Approximate values from a learned model (not first-principles results):

| Formula | Symmetry | System | Theory | Remark | Result |
|---|---|---|---|---|---|
| Fe5Te7O29 | R3m | - | ML-r2SCAN+U | - | formation enthalpy -1.21 eV/atom |
| Na6LaS2 | P-3m1 | (0001)-oriented surface | ML-r2SCAN+rVV10 | - | electron work function 3.09 eV |
| TaNbCo3O8 | P-1 | (01-1)-oriented surface | ML-r2SCAN | - | γ_surf 0.91 J m⁻² |
| Mg(0001) contact to single-layer BiOI | - | - | ML-r2SCAN+rVV10 with HSE06 band edges | this method failed a lab check | Schottky barrier Φ_n -0.56 eV |
| glassy Ge19As27Sb7Te38Se9 (at.%) | - | - | ML-HSE06 | a learned potential made the glass | predicted energy gap excluding band tails 1.43 eV |
| CdAsSr | Pna21 | - | ML-DD-r2SCANH with spin-orbit coupling | - | predicted VBM–CBM gap 0.89 eV |
| Pt3Sn deposited on Ge(111) | - | - | ML-r2SCAN with HSE06 band edges | this method failed a lab check | Schottky barrier Φ_n 0.71 eV |
| Pt5Ga3 deposited on AlN(000-1) | - | - | ML-r2SCAN with HSE06 band edges | this method failed a lab check | Schottky barrier Φ_n 2.98 eV |
| Mg6Zr3Cd3Hg3WS20 | Cc | - | ML-r2SCAN | - | hole effective mass m_h* 4.7 mₑ |
| glassy La0.45Si0.44Ta0.11O1.331N0.333 | - | - | ML-r2SCAN | a learned potential made the glass | predicted energy gap including band tails 3.34 eV |
| La2NiIr4As3 | P-4m2 | - | ML-r2SCAN | - | bulk modulus 172 GPa |
| Pt(001) on Mo2C(101) (ζ-Fe2N structure) | - | - | ML-r2SCAN+rVV10 | this method failed a lab check | ideal work of separation (W_sep) 4.55 J m⁻² |